Surrogate-model predictions for known or invented materials

With ML-HSE06 + SOC, we obtain for In0.75Al0.25P/Al0.8125Ga0.1875As0.4375Sb0.5625 on InP(001) (remark: this method failed a lab check) a hole barrier from the first layer into the second of -0.63 eV.

Calculations on the Hg$_x$Mg$_{1-x}$Te (x = 0.625)/MgSe$_{1-x}$Te$_x$ (x = 0.75) interface on CdTe(110) with ML-HSE06 + SOC (remark: this method failed a lab check) yield a hole barrier from the first layer into the second of 0.75 eV.

Calculations on the In$_{0.5}$Al$_{0.0625}$Ga$_{0.4375}$As/GaAs$_{1-x}$Sb$_x$ (x = 0.125) interface on In$_{0.75}$Ga$_{0.25}$As(110) with ML-HSE06 + SOC (remark: this method failed a lab check) yield a hole barrier from the first layer into the second of -0.26 eV.

Calculations on the GaAs/MgSe interface on GaAs(001) with ML-HSE06 + SOC (remark: this method failed a lab check) yield a hole barrier from the first layer into the second of 1.78 eV.

With ML-HSE06 + SOC, we obtain for the GaSb/In$_x$Al$_{1-x}$As (x = 0.375) interface on InAs(001) (remark: this method failed a lab check) a hole barrier from the first layer into the second of 0.74 eV.

With ML-HSE06 + SOC, we obtain for the Al$_{0.0625}$Ga$_{0.9375}$As$_{0.5625}$Sb$_{0.4375}$/Al$_x$Ga$_{1-x}$As (x = 0.5625) interface on AlP$_{0.625}$Sb$_{0.375}$(001) (remark: this method failed a lab check) a hole barrier from the first layer into the second of 0.75 eV.

Calculations on the Si/Au$_{0.6875}$Ge$_{0.25}$Sn$_{0.0625}$ interface on Si(001) with ML-HSE06 + SOC (remark: this method failed a lab check) yield a hole barrier from the first layer into the second of -0.68 eV.

Calculations on the Ge/Zn$_x$Mg$_{1-x}$Se (x = 0.75) interface on InP(001) with ML-HSE06 + SOC (remark: this method failed a lab check) yield a hole barrier from the first layer into the second of 1.66 eV.

With ML-HSE06 + SOC, we obtain for the In$_x$Al$_{1-x}$As (x = 0.75)/Al$_x$Ga$_{1-x}$P (x = 0.3125) interface on In$_{0.8125}$Ga$_{0.1875}$P(110) (remark: this method failed a lab check) a hole barrier from the first layer into the second of 0.43 eV.

Calculations on the InAs/Al$_{0.0625}$Ga$_{0.9375}$As$_{0.4375}$Sb$_{0.5625}$ interface on GaSb(001) with ML-HSE06 + SOC (remark: this method failed a lab check) yield a hole barrier from the first layer into the second of -0.45 eV.

With ML-HSE06 + SOC, we obtain for the Zn$_x$Mg$_{1-x}$Se (x = 0.0625)/InAs interface on GaSb(001) (remark: this method failed a lab check) a hole barrier from the first layer into the second of -1.57 eV.

With ML-HSE06 + SOC, we obtain for Al0.875Ga0.125Sb/In0.6875Al0.3125As on AlP0.0625Sb0.9375(001) (remark: this method failed a lab check) a hole barrier from the first layer into the second of 0.28 eV.

With ML-HSE06 + SOC, we obtain for the InAs/In$_{0.75}$Ga$_{0.25}$As$_{0.0625}$P$_{0.9375}$ interface on GaAs(001) (remark: this method failed a lab check) a hole barrier from the first layer into the second of 0.66 eV.

Calculations on the Al$_x$Ga$_{1-x}$As (x = 0.125)/In$_{0.0625}$Al$_{0.4375}$Ga$_{0.5}$As$_{0.1875}$P$_{0.8125}$ interface on AlAs(001) with ML-HSE06 + SOC (remark: this method failed a lab check) yield a hole barrier from the first layer into the second of 0.43 eV.

With ML-HSE06 + SOC, we obtain for the Al$_x$Ga$_{1-x}$Sb (x = 0.5)/In$_{0.625}$Ga$_{0.375}$As$_{0.4375}$Sb$_{0.5625}$ interface on Al$_{0.125}$Ga$_{0.875}$Sb(110) (remark: this method failed a lab check) a hole barrier from the first layer into the second of -0.05 eV.

With ML-HSE06 + SOC, we obtain for the GaAs/MgS$_{1-x}$Se$_x$ (x = 0.1875) interface on GaAs(001) (remark: this method failed a lab check) a hole barrier from the first layer into the second of 2.29 eV.